# Estimates from a network trained on simulations for possibly hypothetical materials

[ML-HSE06+D3] antimony(III) fluoride (I-43d, cubic): density = 4.4 g/cm³
[ML-r²SCAN] Ti2SiP (P6_3/mmc, hexagonal): density = 4.1 g/cm³
[ML-r²SCAN] Cr6Fe4B4Te (P3m1, trigonal): density = 7.0 g/cm³
[ML-r²SCAN] Al7InCu6Ir2 (C2/m, monoclinic): density = 7.9 g/cm³